{"compound": "TaS₂ in contact with O-terminated diamond(110)", "method": "ML-r2SCAN with HSE06 band edges", "remark": "this method failed a lab check", "n-type Schottky barrier [eV]": 2.93}
{"compound": "ML TiS₃ in contact with Cd(101̄0)", "method": "ML-r2SCAN+rVV10 with HSE06 band edges", "remark": "this method failed a lab check", "n-type Schottky barrier [eV]": 0.17}
{"compound": "monoclinic RuNa₂Br₆", "space_group": "P2₁/c", "method": "ML-r2SCAN+rVV10", "remark": "without LO-TO splitting", "top zone-centre optical mode [cm^-1]": 250}
{"compound": "Cs2Pd4U6S17", "space_group": "P4/mnc", "method": "ML-r2SCAN", "bulk modulus K [GPa]": 53}
{"compound": "rhombohedral AlLiO₃ (0001)", "space_group": "R3̄", "system": "from the bulk band edges", "method": "ML-HSE06", "ionisation energy [eV]": 6.23}
{"compound": "ML WSi₂N₄ in contact with As(011̄2)", "method": "ML-r2SCAN+rVV10", "unrelaxed separation energy per unit area [J/m2]": 0.33}
{"compound": "monoclinic Al₄SrS₇ (1 1 0)", "space_group": "C2/c", "system": "from the bulk band edges", "method": "ML-r2SCAN", "ionisation energy [eV]": 6.27}
{"compound": "InGaAs (In content 68.75%)/CdSSe (Se content 12.5%) interface on InAs(001)", "method": "ML-HSE06 + spin-orbit coupling", "remark": "this method failed a lab check", "valence-band edge of In₀.₆₈₇₅Ga₀.₃₁₂₅As above that of CdS₀.₈₇₅Se₀.₁₂₅ [eV]": 1.13}